According to ML-r2SCAN with HSE06 band edges, antimony at the sulfur position in Rb2Ag4S3 (C2/m, no. 12) (remark: further charges may be stable) has a trap level Et − Ev (+/0) of 0.16 eV.

At the ML-DD-RSH-CAM level, aluminum at the manganese position in FeMn3O4 (Pmn2_1, no. 31) (remark: further charges may be stable) shows a trap level Et − Ev (+/0) of 2.94 eV.

At the ML-DFT-HSE06 level, fluorine at the selenium position in Nb2Se9 (P-1, no. 2) (remark: further charges may be stable) shows a trap level Et − Ev (+/0) of 0.17 eV.

According to ML-r2SCAN with HSE06 band edges, antimony at the tin position in Ga4SnO7 (Pmn2_1, no. 31) (remark: further charges may be stable) has a trap level Et − Ev (+/0) of 2.86 eV.

At the ML-r2SCAN+rVV10 with HSE06 band edges level, As on Na's site in Fr2NaAs (P63/mmc) (remark: further charges may be stable) shows a trap level Et − Ev (+/0) of 0.38 eV.

At the ML-DFT-HSE06 level, Al on Mg's site in KMgF3 (Pm-3m) (remark: further charges may be stable) shows a trap level Et − Ev (+/0) of 8.47 eV.

According to ML-DD-RSH-CAM, an oxygen-site vacancy in RbHoP2O7 (P2_1/c, no. 14) (remark: further charges may be stable; 4f levels left out) has a trap level Et − Ev (+/0) of 4.57 eV.

At the ML-r2SCAN with HSE06 band edges level, La on Ca's site in CaCo2O4 (Pnma) (remark: further charges may be stable) shows a trap level Et − Ev (+/0) of 2.49 eV.

According to ML-DFT-HSE06, an oxygen self-interstitial in SrMoTeO6 (P-42_1m, no. 113) (remark: further charges may be stable) has a trap level Et − Ev (+/0) of 1.29 eV.

According to ML-r2SCAN with HSE06 band edges, a phosphorus-on-lead antisite defect in Ag2PbP2O7 (P-1, no. 2) (remark: further charges may be stable) has a trap level Et − Ev (+/0) of 2.52 eV.

At the ML-DFT-HSE06 level, nitrogen at the oxygen position in Rb7K5O6 (Amm2, no. 38) (remark: further charges may be stable) shows a trap level Et − Ev (+/0) of 0.71 eV.

According to ML-DFT-HSE06, iron at the tellurium position in GeTe (Fm-3m, no. 225) (remark: further charges may be stable) has a trap level Et − Ev (+/0) of 0.01 eV.

At the ML-DFT-HSE06 level, an interstitial hydrogen atom in LaVO4 (I4_1/amd, no. 141) (remark: further charges may be stable) shows a trap level Et − Ev (+/0) of 3.29 eV.

At the ML-DFT-HSE06 level, silicon at the gallium position in Lu3Ga5O12 (Ia-3d, no. 230) (remark: further charges may be stable) shows a trap level Et − Ev (+/0) of 5.32 eV.

According to ML-DFT-HSE06, Se vacancy in MgSe (Fm-3m) (remark: further charges may be stable) has a trap level Et − Ev (+/0) of 2.15 eV.

According to ML-DFT-HSE06, fluorine at the selenium position in TeSe5 (C2, no. 5) (remark: further charges may be stable) has a trap level Et − Ev (+/0) of 0.43 eV.

According to ML-DFT-HSE06, oxygen at the arsenic position in MgCdGe2As4 (I-4, no. 82) (remark: further charges may be stable) has a trap level Et − Ev (+/0) of 0.33 eV.

At the ML-r2SCAN+rVV10 with HSE06 band edges level, an antimony-site vacancy in BaLaSbTe (R3m, no. 160) (remark: further charges may be stable) shows a trap level Et − Ev (+/0) of 0.90 eV.

At the ML-r2SCAN+rVV10 with HSE06 band edges level, silicon at the gallium position in Cu2Ga2Te3S (C2, no. 5) (remark: further charges may be stable) shows a trap level Et − Ev (+/0) of 1.28 eV.

At the ML-DD-RSH-CAM level, N on O's site in MgP2O6 (C2/c) (remark: further charges may be stable) shows a trap level Et − Ev (+/0) of 2.04 eV.

At the ML-r2SCAN with HSE06 band edges level, a molybdenum-on-oxygen antisite defect in SrMo2O4 (P-1, no. 2) (remark: further charges may be stable) shows a trap level Et − Ev (+/0) of 0.73 eV.

At the ML-DFT-HSE06 level, antimony at the tin position in SnTe (Pnma, no. 62) (remark: further charges may be stable) shows a trap level Et − Ev (+/0) of 0.47 eV.

At the ML-r2SCAN with HSE06 band edges level, Cl on O's site in BiAl2O5 (P21/m) (remark: further charges may be stable) shows a trap level Et − Ev (+/0) of 1.55 eV.

At the ML-DFT-HSE06 level, selenium at the nitrogen position in C10H11N3O3 (P-3m1, no. 164) (remark: further charges may be stable) shows a trap level Et − Ev (+/0) of 1.81 eV.